Learned estimates of DFT results (not calculations)

ML-DD-RSH-CAM gives Mn on S's site in HfS3 in Cmcm (remark: further charges may be stable) a transition level above valence band (0/-1) of 1.58 eV.
ML-DD-RSH-CAM predicts that V_S in Ga4CeNaS8 in Fddd, orthorhombic (remark: further charges may be stable) has a transition level above valence band (0/-1) of 3.27 eV.
ML-hybrid DFT (HSE06) predicts that Co_Hg in Hg3Cu6As4S12 in R3, rhombohedral (remark: further charges may be stable) has a transition level above valence band (0/-1) of 1.00 eV.
ML-hybrid DFT (HSE06) gives Cu_Mg in magnesium selenide (MgSe) in Fm-3m, cubic (remark: further charges may be stable) a transition level above valence band (0/-1) of 1.07 eV.
ML-hybrid DFT (HSE06) predicts that Se on In's site in SrIn2Se4 in Fddd (remark: further charges may be stable) has a transition level above valence band (0/-1) of 1.22 eV.
ML-hybrid DFT (HSE06) predicts that S_Br in aurous bromide (AuBr) in I41/amd, tetragonal (remark: further charges may be stable) has a transition level above valence band (0/-1) of 0.92 eV.
ML-DD-RSH-CAM predicts that K_Bi in BiKGeS4 in P21/c, monoclinic (remark: further charges may be stable) has a transition level above valence band (0/-1) of 0.79 eV.
ML-r2SCAN+rVV10 with HSE06 band edges predicts that V_P in SbP5 in Cm, monoclinic (remark: further charges may be stable) has a transition level above valence band (0/-1) of 0.07 eV.
ML-r2SCAN with HSE06 band edges predicts that P on Ga's site in AlInGa6P8 in P41 (remark: further charges may be stable) has a transition level above valence band (0/-1) of 1.92 eV.
ML-hybrid DFT (HSE06) gives F_S in titanium trisulphide (TiS3) in P21/m, monoclinic (remark: further charges may be stable) a transition level above valence band (0/-1) of 1.02 eV.
ML-r2SCAN with HSE06 band edges predicts that N_i in C12H10N6 in P-1, triclinic (remark: further charges may be stable) has a transition level above valence band (0/-1) of 2.50 eV.
ML-r2SCAN with HSE06 band edges gives V_Se in TiGaCu2Se2S2 in C2, monoclinic (remark: further charges may be stable) a transition level above valence band (0/-1) of 1.16 eV.
ML-r2SCAN+rVV10 with HSE06 band edges predicts that Ag vacancy in AgVO3·H2O in Pnma (remark: further charges may be stable) has a transition level above valence band (0/-1) of 1.00 eV.
ML-r2SCAN with HSE06 band edges gives V on Ta's site in Ti4Ta2O13 in Ima2 (remark: further charges may be stable) a transition level above valence band (0/-1) of 2.28 eV.
ML-hybrid DFT (HSE06) predicts that V_O in Rb3OI in Pm-3m, cubic (remark: further charges may be stable) has a transition level above valence band (0/-1) of 2.43 eV.
ML-hybrid DFT (HSE06) predicts that N_Te in tellurium(VI) oxide (TeO3) in R-3c, rhombohedral (remark: further charges may be stable) has a transition level above valence band (0/-1) of 1.97 eV.
ML-hybrid DFT (HSE06) predicts that Li_Cd in BeCdO2 in I-42d, tetragonal (remark: further charges may be stable) has a transition level above valence band (0/-1) of 0.53 eV.
ML-r2SCAN with HSE06 band edges gives interstitial O in NaCuTa2O6 in P42/nmc (remark: further charges may be stable) a transition level above valence band (0/-1) of 0.76 eV.
ML-hybrid DFT (HSE06) predicts that Mg_Al in AlAgGe2O6 in C2/c, monoclinic (remark: further charges may be stable) has a transition level above valence band (0/-1) of 0.73 eV.
ML-r2SCAN+rVV10 with HSE06 band edges gives I_Te in copper vanadium telluride (Cu3VTe4) in P-43m, cubic (remark: further charges may be stable) a transition level above valence band (0/-1) of 0.78 eV.
ML-DFT (r2SCAN) predicts that V_Cd in cadmium monoxide (CdO) in P63mc, hexagonal (remark: further charges may be stable) has a transition level above valence band (0/-1) of 0.60 eV.
ML-hybrid DFT (HSE06) gives Zn_Se in Al2Zn2Se5 in C2, monoclinic (remark: further charges may be stable) a transition level above valence band (0/-1) of 2.41 eV.
ML-r2SCAN with HSE06 band edges gives Cl on Se's site in Ca2B4Se13 in P21/c (remark: further charges may be stable) a transition level above valence band (0/-1) of 0.87 eV.
ML-hybrid DFT (HSE06) gives Ca on Al's site in Al2O3 in R-3c (remark: further charges may be stable) a transition level above valence band (0/-1) of 0.95 eV.